* 1L-PtTe2/VS2 interface: ML-r2SCAN+rVV10 work of adhesion W_adh for rigid separation 0.34 J/m^2
* melt-quenched amorphous Mo–B (73 at.% Mo and 27 at.% B): ML-r2SCAN (remark: a learned potential made the glass; the modulus is about 15% above a fully relaxed glass's) Young's modulus 230 GPa
* Ca2GaSbP (P21/m): ML-r2SCAN+rVV10 bulk modulus B0 42.5 GPa
* 1L-Bi2Te3/Td-MoTe2 interface: ML-r2SCAN+rVV10 with HSE06 band edges (remark: this method failed a lab check) Ec − EF at the interface -0.20 eV